Machine-learning estimates for possibly hypothetical materials (not simulated directly)

Calculations on the nickel diarsenide/gallium nitride (000$\bar{1}$) interface with ML-r²SCAN with HSE06 band edges (remark: this method failed a lab check) yield a Schottky barrier to the conduction band of 1.4 eV.
Calculations on Zr$_3$CoPt$_2$Zn$_2$Al (Amm2, no. 38) with ML-r²SCAN yield a Drude plasma energy ħΩ_p of 2.9 eV.
With ML-r²SCAN+rVV10, we obtain for amorphous B19P14Te40Se27 (remark: a learned potential made the glass) a ΔE$_f$ of 0.0 eV atom⁻¹.
With ML-r²SCAN, we obtain for Be2TiO4 (P1) a static dielectric constant ε$_0$ of 13.
Calculations on Fe(110) on YAlO3(010) (orthorhombic perovskite structure) with ML-r²SCAN+rVV10 with HSE06 band edges yield a Schottky barrier to the conduction band of 3.7 eV.
Calculations on a F vacancy in BaGeF$_6$ (R$\bar{3}$m, no. 166) with ML-DD-RSH-CAM (remark: further charges may be stable) yield an ε(+/0) − E$_v$ of 8.3 eV.
With an ML model of a dielectric-dependent hybrid + spin-orbit coupling, we obtain for a lead metastannate/calcium stannate heterostructure, coherently strained to (001)-oriented K$_{0.5}$Ag$_{0.5}$Ta$_{0.25}$Sb$_{0.75}$O$_3$ (remark: this method failed a lab check) a CBO (CaSnO$_3$ relative to PbSnO$_3$) of 0.6 eV.
Calculations on Ge$_2$RuO$_6$ (Pbcn, no. 60) with ML-r²SCAN yield an electron band mass of 5 m₀.
With ML-HSE06, we obtain for a H vacancy in C$_4$H$_{10}$CaN$_2$O$_5$ (P$\bar{1}$, no. 2) (remark: further charges may be stable) an ε(+/0) − E$_v$ of 1.4 eV.
With ML-r²SCAN, we obtain for WMoO$_5$(102) (P$\bar{1}$, no. 2) a work function of 5.5 eV.
With ML-r²SCAN, we obtain for the Pt$_3$Sn/CdZnTe$_2$(110) interface an interface energy of 0.7 J/m².
Calculations on Ca$_2$AmTaO$_6$ (R$\bar{3}$, no. 148) with ML-HSE06 yield a high-frequency dielectric constant ε$_∞$ of 4.0.
With ML-r²SCAN, we obtain for YCu$_5$(10$\bar{1}$0) (P6/mmm, no. 191) an E$_{ads}$ of H$_2$O (r2SCAN) of -1.0 eV.
With ML-HSE06 + spin-orbit coupling, we obtain for an In$_{0.1875}$Al$_{0.8125}$As$_{0.5625}$Sb$_{0.4375}$/In$_{0.375}$Al$_{0.375}$Ga$_{0.25}$As$_{0.5}$Sb$_{0.5}$ heterostructure, coherently strained to (001)-oriented In$_{0.75}$Al$_{0.25}$As (remark: this method failed a lab check) a VBO (In$_{0.1875}$Al$_{0.8125}$As$_{0.5625}$Sb$_{0.4375}$ relative to In$_{0.375}$Al$_{0.375}$Ga$_{0.25}$As$_{0.5}$Sb$_{0.5}$) of -0.3 eV.
Calculations on Rb2BaF4 (R-3) with ML-r²SCAN yield a predicted E$_g$ of 6.3 eV.
Calculations on ZrMo(111) (Pm$\bar{3}$m, no. 221) with an ML model of the study of adsorption in HSE06 (starting from r²SCAN's structures) yield a ΔE_H* (HSE06) of -1.1 eV.
Calculations on YTaOsPtSb$_2$ (Pmn2$_1$, no. 31) with ML-r²SCAN yield a high-frequency dielectric constant ε$_∞$ of 16.
Calculations on Li$_2$TlLaO$_4$ (I$\bar{4}$2m, no. 121) with ML-r²SCAN yield a B$_0$ of 92 GPa.
Calculations on Pt$_3$Ga$_3$Si$_2$ (Cmcm, no. 63) with ML-r²SCAN yield an enthalpy of formation of -0.6 eV atom⁻¹.
With ML-r²SCAN, we obtain for Na$_2$WTe$_4$O$_{12}$ (C2/c, no. 15) an effective mass (holes) of 3.1 m₀.
Calculations on ScSbS$_3$ (Cmc2$_1$, no. 36) with ML-r²SCAN yield a clamped-ion permittivity ε$_∞$ computed with the r2SCAN functional of 9.
With ML-r²SCAN+rVV10, we obtain for a-(HfO$_2$)$_{0.682}$(Y$_2$O$_3$)$_{0.117}$(TiO$_2$)$_{0.201}$ (remark: a learned potential made the glass) a ΔE$_f$ of -3.7 eV atom⁻¹.
Calculations on CdSb$_4$S$_7$ (P$\bar{3}$m1, no. 164) with ML-r²SCAN+rVV10 yield a G-modulus of 21 GPa.
With ML-r²SCAN, we obtain for Sc$_5$Sn$_3$S (P6$_3$/mcm, no. 193) an enthalpy of formation of -1.1 eV atom⁻¹.
Calculations on lithium phosphide (0001) with a tungsten carbide (10$\bar{1}$0) overlayer with ML-r²SCAN+rVV10 with HSE06 band edges (remark: this method failed a lab check) yield a Schottky barrier to the conduction band of 0.5 eV.
With ML-r²SCAN+rVV10 with HSE06 band edges, we obtain for Bi$_2$TeO$_6$(010) deposited on tin dioxide (101) a VBO (Bi$_2$TeO$_6$ relative to SnO$_2$) of 0.4 eV.
Calculations on Mg2Sn2B3Pd13 (C2/m) with ML-r²SCAN+rVV10 yield a predicted E$_g$ of 0.0 eV.
Calculations on crystalline Nb$_3$Pd/a-Al$_2$O$_3$ with ML-r²SCAN (remark: a learned potential made the glass; this method failed a lab check) yield an effective metal work function of 4.1 eV.
With ML-HSE06, we obtain for Li$_4$H$_4$Br$_3$Cl$_3$O (P$\bar{1}$, no. 2) a predicted E$_g$ of 6.0 eV.
With ML-r²SCAN+rVV10, we obtain for Zn(0001) on PtSi(111) (MnP structure) (remark: this method failed a lab check) a W$_{sep}$ of 1.7 J/m².
With ML-r²SCAN, we obtain for Ca$_{27}$LaY$_9$Sc$_8$Cu$_3$ (Cmm2, no. 35) a room-temperature resistivity of 120 uOhm cm.
Calculations on Zr$_2$Co$_3$Ge (P6$_3$/mmc, no. 194) with ML-GGA-PBEsol yield a room-temperature resistivity of 64 uOhm cm.